These calculated values have been blurred a little, so none is exact

4H-SiC, complex formed by C-site Cl and C-site P / approximate HSE06 (remark: Cl_C–P_C(+4) may not be converged) / E_bind (E_F at the VBM, positive means attraction): -1.51 eV
wurtzite AlN, complex formed by Al-site Be and Al-site Sc / approximate HSE06 / E_bind ((Be_Al–Sc_Al)^- formed from Be_Al^- + Sc_Al^0, positive means attraction): -0.09 eV
monoclinic HfO2 in P21/c, Y on Hf's site next to Y on Hf's site / approximate HSE06 / E_bind ((Y_Hf–Y_Hf)^0 formed from Y_Hf^0 + Y_Hf^0, positive means attraction): 0.71 eV
alpha-quartz SiO2, complex formed by Si-site Sn and an interstitial Cu atom / approximate HSE06 (remark: the host may rearrange around Sn_Si–Cu_i(-1); the host may rearrange around Cu_i(-1)) / E_bind (E_F at the CBM, positive means attraction): 1.65 eV
monoclinic ZrO2 in #14, complex formed by Zr-site Sc and an O monovacancy / approximate HSE06 / E_bind ((Sc_Zr–V_O)^0 formed from Sc_Zr^- + V_O^+, positive means attraction): 0.01 eV
alpha-Al2O3, complex formed by Al-site La and Al-site Zr / approximate HSE06 / E_bind (neutral pair from neutral constituents, positive means attraction): 0.22 eV
wurtzite GaN, complex formed by N-site As and Ga-site Li / approximate HSE06 (remark: As_N–Li_Ga(+2) can rearrange into a lower defect; As_N–Li_Ga(+2) has rearranged away from the named sites; As_N–Li_Ga can rearrange into a lower defect) / E_bind ((As_N–Li_Ga)^2+ formed from As_N^+ + Li_Ga^+, positive means attraction): 3.74 eV
monoclinic Ga2O3, complex formed by Ga-site Mg and Ga-site Mg / approximate HSE06 / E_bind ((Mg_Ga–Mg_Ga)^0 formed from Mg_Ga^0 + Mg_Ga^0, positive means attraction): -0.47 eV